These calculated values have been blurred a little, so none is exact

polar orthorhombic HfO2, nearest-neighbor pair of Ti substituting for Hf and a N atom occupying an O site by approximate HSE06 (remark: some electrons of N_O–Ti_Hf(-6) may be the host's own; N_O–Ti_Hf(-6) may not be converged) -> -5/-6 level relative to the VBM 6.04 eV